Estimated by a model fitted to DFT

ML-predicted r²SCAN+rVV10 run on Fm3̄m YB₁₂ (100) on Fm3̄m ThGe (100) finished: ideal work of separation (W_sep) = 2.5 J m-2
ML-predicted r²SCAN+rVV10 run on P6₃/mmc Ti₂GaC (0001) on Fm3̄m ThO₂ (111) (remark: this method failed a lab check: work of separation) finished: ideal work of separation (W_sep) = 2 J m-2
ML-predicted r²SCAN+rVV10 run on P4̄m2 AlInP₂ (001) [zincblende (100)] on I4/mmm Sr₃Ti₂O₇ (001) finished: ideal work of separation (W_sep) = 1.1 J m-2
ML-predicted r²SCAN+rVV10 run on P6₂22 NbSi₂ (0001) on Cmm2 V₂MoO₈ (010) (remark: this method failed a lab check: work of separation) finished: ideal work of separation (W_sep) = 2.2 J m-2